{"formula": "Na4Be3(PO4)3Cl", "sg": "P-43n", "case": "at 300 K", "xc": "ML-DFT (r2SCAN)", "isochoric volumetric heat capacity [MJ/(m³ K)]": 2.04}
{"formula": "CsPaOSe2", "sg": "P21/m, No. 11", "case": "T = 300 K", "xc": "ML-r2SCAN+rVV10", "isochoric volumetric heat capacity [MJ/(m³ K)]": 1.20}